Estimates only: a machine-learned model predicted what each named method would give, and no value below is a calculation or measurement. Some random noise has been added.

In estimated r2SCAN, the segregation energy (dopant energy at the best interface site minus that inside the semiconductor) associated with one Pd atom in an interstitial position at the plane of contact between YGe (CrB type) and Si(110) (remark: an idealized interface) is -2.6 eV.
Estimated r2SCAN bulk-to-interface segregation energy for substitutional C on the Si site at the interface of Si(111) with an overlayer of LaSe (remark: an idealized interface): about -0.8 eV.
Estimated r2SCAN puts the segregation energy (minimum dopant energy over interface sites minus its energy within the semiconductor) for the B_i defect where NiAl meets Si(110) (remark: an idealized interface) at -3.2 eV.
In the case of a substitutional P atom at the boundary between Si(110) and a film of PdGa5 (remark: an idealized interface), the bulk-to-interface transfer energy (dopant energy at the best interface site minus that in the semiconductor) from estimated r2SCAN is about -1.46 eV.
The predicted best-site segregation energy (interface minus semiconductor interior) for the Ga (α-gallium)/Ge(001) interface with the Co interstitial (remark: an idealized interface), using estimated r2SCAN, is -1.5 eV.
Using estimated r2SCAN, we find that the segregation energy (best interface site versus semiconductor bulk, negative values favour pile-up) for an interstitial Pt atom at the boundary between Si(110) and a film of Ti (remark: an idealized interface) is -3.5 eV.
Estimated r2SCAN puts the bulk-to-interface segregation energy for interstitial Ti located at the Si(111)/Ta2Co boundary (remark: an idealized interface) at about -2.0 eV.
The segregation energy (best interface site versus semiconductor bulk, negative values favour pile-up) that estimated r2SCAN assigns to Bi substituting for Si at the boundary between Si(001) and a film of TaGe2 (remark: an idealized interface) is -0.6 eV.
In the estimated r2SCAN description of interstitial W at the buried interface of YNi-covered Si(001) (remark: an idealized interface), the interfacial segregation energy (energy at the preferred interface site, taking the semiconductor interior as zero) is -2.73 eV.
The predicted interfacial dopant segregation energy for an extra O atom between lattice sites at the Ni3Ge/Si(110) interface (remark: an idealized interface), using estimated r2SCAN, is -0.9 eV.
Turning to Bi substituting for Si sitting between the NbB (relaxed from COD 1511254) film and the Si(111) surface (remark: an idealized interface), the estimated r2SCAN interface segregation energy amounts to -0.9 eV.
